Learned estimates of DFT results for real and hypothetical materials (not simulated directly):

ML-r²SCAN with HSE06 band edges run on monoclinic YSc3O6 in P2_1/m, substitutional Mg impurity at the Sc site, in the growth that favours it most (remark: further charges may be stable) finished: E_form (E_F at midgap) = -0.1 eV
ML-HSE06 hybrid DFT run on tetragonal NaZnAsS4 in I-4 finished: predicted VBM–CBM gap = 3.2 eV
ML-r2SCAN meta-GGA run on Zn0.68Sn0.23Ge0.09O1.32 glass (remark: a learned potential made the glass) finished: static relative permittivity ε_r = 13
ML-HSE06 + spin-orbit coupling run on InAlN (12.5% In)/In0.125Al0.75Ga0.125N heterostructure on a (0001) GaN substrate (remark: this method failed a lab check) finished: conduction band lineup (second layer measured from the first layer) = -0.2 eV
ML-r²SCAN+rVV10 run on Im-3 CoSb3(110) on R-3m SrCN2(01-12) (remark: this method failed a lab check) finished: work of interfacial separation = 0.7 J/m2
ML-r2SCAN meta-GGA run on trigonal TlBiCr2O8 in P-3, (11-20) surface, from the bulk band edges finished: valence band maximum below the vacuum level = 7.7 eV
ML-r2SCAN meta-GGA run on Si0.52La0.48O1.76 glass (remark: a learned potential made the glass) finished: static relative permittivity ε_r = 14
ML-r2SCAN meta-GGA run on tetragonal VMnCo2 in P4/mmm finished: plasma frequency ω_p = 4.1 eV